Surrogate-model predictions

Interstitial C next to interstitial F in cubic BAs (F-43m) was studied in ML-estimated HSE06, where its E_B (neutral) equals 1.13 eV.